According to ML-r²SCAN, rhombohedral zinc iron indium sulfide (Zn₃FeIn₈S₁₆) (space group R3m, no. 160) has a hole mass (in the ab plane) of 8.8 m_e.

At the ML-r²SCAN level, tetragonal ErBi₂O₄Cl (space group P4/mmm, no. 123) shows a hole mass (in the ab plane) of 1.06 m_e.

At the ML-r²SCAN level, rhombohedral rubidium potassium indium fluoride (RbK₂In₃F₁₂) (space group R3̄m, no. 166) shows a hole mass (in the ab plane) of 15.2 m_e.

At the ML-r2SCAN+U level, trigonal potassium magnesium indium fluoride (KMgInF₆) (space group P3̄1c, no. 163) shows a hole mass (in the ab plane) of 25.5 m_e.

At the ML-r2SCAN+rVV10 level, tetragonal Ag₄Te₂OCl₁₀ (space group I4/mmm, no. 139) shows a hole mass (in the ab plane) of 4.3 m_e.

According to ML-r2SCAN+U, trigonal Mn₄Sn₃CO₁₂ (space group P3̄1m, no. 162) has a hole mass (in the ab plane) of 5.5 m_e.

At the ML-r²SCAN level, trigonal ScTa₂ZnInN₆ (space group P3, no. 143) shows a hole mass (in the ab plane) of 0.80 m_e.

According to ML-r2SCAN+rVV10, Ag2PbSnBr6 (space group P4/m) has a hole mass (in the ab plane) of 0.99 m_e.

At the ML-r²SCAN level, Rb3Nb3Se6(BSe3)2 (space group P31m) shows a hole mass (in the ab plane) of 2.37 m_e.

According to ML-r2SCAN+rVV10, tetragonal K₂HfI₄Br₂ (space group I4/mmm, no. 139) has a hole mass (in the ab plane) of 0.98 m_e.

At the ML-r2SCAN+rVV10 level, tetragonal CsScBr₂F₂ (space group P4/mmm, no. 123) shows a hole mass (in the ab plane) of 1.39 m_e.

According to ML-r²SCAN, rhombohedral barium niobium oxide (BaNb₂O₆) (space group R3, no. 146) has a hole mass (in the ab plane) of 3.8 m_e.

According to ML-r2SCAN+rVV10, hexagonal lanthanum indium sulfide (LaInS₂) (space group P6₃/mmc, no. 194) has a hole mass (in the ab plane) of 0.74 m_e.

At the ML-r2SCAN+U level, rhombohedral CuPt(BO₃)₂ (space group R3̄, no. 148) shows a hole mass (in the ab plane) of 3.4 m_e.

According to ML-r²SCAN, Fr3(B12H12)I (space group R-3m) has a hole mass (in the ab plane) of 2.85 m_e.

At the ML-r²SCAN level, rhombohedral Cs₂ZrTe₃O₁₂ (space group R3̄m, no. 166) shows a hole mass (in the ab plane) of 5.5 m_e.